compound & symmetry & theory & hole mass [m0] \\
\hline
Bi1 C4 N4 Rb1 S4 & P2_12_12 & ML-r²SCAN & 4.3 \\
Cr1 Cu2 In1 O4 & C222_1 & ML-r2SCAN+U & 3.07 \\
LiGd4AuO8 & Cmmm & ML-r²SCAN & 2.53 \\
Br9 Cd3 Ga2 H9 O6 & Pnma & ML-r2SCAN+rVV10 & 5.9 \\
O8 P2 V1 Zr1 & C2/m & ML-r2SCAN+U & 31.8 \\
Co2 Na1 O4 & P2/m & ML-r2SCAN+U & 2.73 \\
I10H10CdCl4P2 & C2/c & ML-r2SCAN+rVV10 & 3.03 \\
Cs1 Ge1 Na1 P4 Zn1 & P-1 & ML-r2SCAN+rVV10 & 1.35 \\
Am1 F8 Rb3 & I4/mmm & ML-r²SCAN & 16.5 \\
Cs2 F5 O1 Tl1 Zr1 & P1 & ML-r²SCAN & 2.31 \\
K2 Mg1 S4 Si1 & I-42m & ML-r2SCAN+rVV10 & 1.79 \\
Br2 Cu1 I2 Tl1 & P1 & ML-r2SCAN+rVV10 & 1.63 \\